crystal & symmetry & system & functional & remark & result \\
\hline
Al2 Cd5 S5 Sb2 & Imm2, orthorhombic & - & ML-HSE06 & - & predicted E_gap 1.27 eV \\
TiS3 monolayer supported on NiSi2 (111) & - & - & ML-r2SCAN+rVV10 with HSE06 band edges & this method failed a lab check & Schottky barrier Φ_n 0.21 eV \\
Ti2CuP4 & Cmcm & - & ML-r²SCAN & - & intrinsic resistivity at 300 K 36.1 μΩ·cm \\
LaB3O6 (lanthanum metaborate) & R3, rhombohedral & at a temperature of 300 K & ML-r²SCAN & - & κ_lat without phonon-isotope scattering 12.5 W/m-K \\
Be1 Eu3 & Pnma, orthorhombic & - & ML-r²SCAN & - & elastic shear modulus 11.1 GPa \\
BaO (baria) & Fm-3m, cubic & potassium at the barium position (K_Ba) & ML-HSE06 & further charges may be stable & (+/0) donor level above the valence band 0.01 eV \\
Ba4 Mn1 Ni4 Ru2 Te12(001) surface & P2/m, monoclinic & - & ML-r²SCAN & - & work function 3.89 eV \\
GeBa3Ru2O9 & Cmcm & (001) surface, from the bulk band edges & ML-r²SCAN & - & VBM depth below vacuum 4.28 eV \\
B1 Ga1 Pt2 Rh7 Ti1 & I-4m2, tetragonal & - & ML-r²SCAN & - & formation energy per atom -0.49 eV atom⁻¹ \\
Na2B2Te3S & Pna21 & - & ML-r²SCAN & without LO-TO splitting & highest phonon wavenumber at q = 0 (without LO–TO splitting) 791 cm⁻¹ \\
Cu1 Ga3 Te5(010) surface & P1, triclinic & - & ML-r²SCAN & - & surface energy per unit area 0.35 J/m^2 \\
ordered TiIn0.75Al0.25 & P4/mmm, tetragonal & - & ML-r²SCAN & - & formation energy per atom -0.30 eV atom⁻¹ \\